Q: What does ML-r2SCAN+rVV10 with HSE06 band edges give for Cmcm Pd3S(001)/R-3m RbTbSe2(10-14) (remark: this method failed a lab check; 4f levels left out)?
A: The electron injection barrier is 1.3 eV.

Task: estimate the ML-r2SCAN+rVV10 with HSE06 band edges result for nickel(001)/zinc metatitanate (0001).
Answer: electron injection barrier 1.8 eV

Task: estimate the ML-r2SCAN+rVV10 result for cadmium(0001)/Sr-terminated strontium zirconate (010) (remark: this method failed a lab check).
Answer: reversible work per unit area to separate the interface into two free surfaces 0.7 J/m²

Q: What does ML-r2SCAN+rVV10 give for Pm-3m TbZn(111)/P63/mmc ZrNi3(0001) (remark: this method failed a lab check)?
A: The work per unit area to separate the interface into two free surfaces is 3.3 J/m².

Task: estimate the ML-r2SCAN+rVV10 result for H10C7N2O5 (P21).
Answer: hole effective mass mh* 8 mₑ

Task: estimate the ML-r2SCAN meta-GGA result for Ta dissolved in Au at 650 K.
Answer: free energy change per solute atom on segregation from the bulk to grain boundaries -0.2 eV

Q: What does ML-r2SCAN+rVV10 give for a-BHfZrOx (B:Hf:Zr = 52:38:10) (remark: a learned potential made the glass)?
A: The ΔEf is -3.2 eV/atom.

Q: What does ML-HSE06 hybrid DFT give for Ga2AlCrO6 (R3, rhombohedral)?
A: The predicted energy gap is 5.0 eV.

Task: estimate the ML-r2SCAN+rVV10 result for Pm-3m ruthenium aluminide (110)/P63/mmc titanium aluminum carbide 312 (0001) (remark: this method failed a lab check).
Answer: work per unit area to separate the interface into two free surfaces 5.0 J/m²

Q: What does an ML model of the study of adsorption in HSE06+D4 (starting from r2SCAN's structures) give for a Cs2ZnTe2(010) slab (Ibam, orthorhombic)?
A: The ΔE_ads(CO) at the HSE06-D4 level is -0.2 eV.

Q: What does ML-r2SCAN meta-GGA give for a-InSnAlOx (In:Sn:Al = 62:20:18) (remark: a learned potential made the glass)?
A: The zero-frequency dielectric constant is 15.

Q: What does ML-r2SCAN+rVV10 on a learned potential's paths give for Ag migration by the vacancy mechanism in Ag2MoS4 (I-42m) (charge: 2, path: the easiest)?
A: The migration barrier is 0.8 eV.

Task: estimate the ML-r2SCAN meta-GGA result for V_As^{×} in ordered GaSb0.125As0.875 (F-43m, cubic) (As-rich conditions).
Answer: ΔEf 3.5 eV

Task: estimate the ML-r2SCAN+rVV10 with HSE06 band edges result for Pm-3m ruthenium aluminide (111)/P42/mnm tin dioxide (101) (remark: this method failed a lab check).
Answer: electron injection barrier 0.0 eV

Task: estimate the ML-r2SCAN and r2SCAN+rVV10 result for Ga4SnAs2S (I-42m, tetragonal).
Answer: static k value 16

Q: What does ML-r2SCAN+rVV10 give for amorphous Ge22As21S25Se32 (remark: a learned potential made the glass)?
A: The ΔEf is -0.1 eV/atom.